Machine-learning estimates for known or invented materials (not calculations):

hexagonal Se3Th5 [#191] | ML-r2SCAN+rVV10 | resistivity times mean free path along worst axis: 26.4 ×10⁻¹⁶ Ω m²
BaMgSi2 [Pnma] | ML-r2SCAN | resistivity times mean free path along worst axis: 137 ×10⁻¹⁶ Ω m²
tetragonal CoCuGeRhZr2 [#129] | ML-r2SCAN | resistivity times mean free path along worst axis: 35.7 ×10⁻¹⁶ Ω m²
monoclinic BaBi9In14Ir8 [#12] | ML-r2SCAN | resistivity times mean free path along worst axis: 78 ×10⁻¹⁶ Ω m²